Estimates, from a fitted model

Table. ML-estimated heat of formation [eV/atom].
Pt2In35La11 | -0.55
Tl2AsS3 (Pbca) | -0.28
SnK4Te3 | -0.94
CuPS | -0.29
Ir17Si4 | -0.27
Li3F | -1.52
CuCd | -0.04
Mo9Rb6SO32 | -2.05
Gd4CSe4 | -1.79
Cr3Mg | 0.11
AuHf3 | -0.37
Tl3Nb5 (P63/mcm) | 0.06
EuIr2 | -0.58
Ce4N | -0.67
SbF2 | -2.05
Y2RuO2 | -2.50
CsH2IO | -1.28
KBrO2 | -0.82
SnCl4 | -1.07
PdBiS | -0.40
Co2SO4 (Fddd) | -1.36
Mg(AsF6)2 | -2.54
Y3O4 | -3.91
BiS0.21Se0.79I | -0.36